Values estimated by a neural network for known or invented materials (not calculations)

At the ML-r2SCAN+rVV10 level, aluminum fluoride (10-11) on a Mg2NF(001) substrate (remark: this method failed a lab check) shows a work of separation of 1.20 J/m².
At the ML-r2SCAN+rVV10 level, R-3m LiPb(01-12) on Fm-3m TaN(100) (remark: this method failed a lab check) shows a work of separation of 1.19 J/m².
According to ML-r2SCAN+rVV10, P63/mmc V2AlC(0001) on Imm2 SrSi6N8(010) (remark: this method failed a lab check) has a work of separation of 3.46 J/m².
At the ML-r2SCAN+rVV10 level, platinum(111) on a CuScS2(11-20) substrate (remark: this method failed a lab check) shows a work of separation of 2.01 J/m².
According to ML-r2SCAN+rVV10, I-43m Li3NbO4(110) on R-3m RbHoSe2(10-14), fit 3 (remark: this method failed a lab check) has a work of separation of 0.63 J/m².
According to ML-r2SCAN+rVV10, NdCd(110) on a VIr3(100) substrate (remark: this method failed a lab check) has a work of separation of 3.90 J/m².
At the ML-r2SCAN+rVV10 level, TbMg(100) on a trigonal germanium dioxide (10-11) substrate (remark: this method failed a lab check) shows a work of separation of 4.40 J/m².
At the ML-r2SCAN+rVV10 level, Cu3Au(100) on a palladium(II) selenide (100) substrate (remark: this method failed a lab check) shows a work of separation of 2.21 J/m².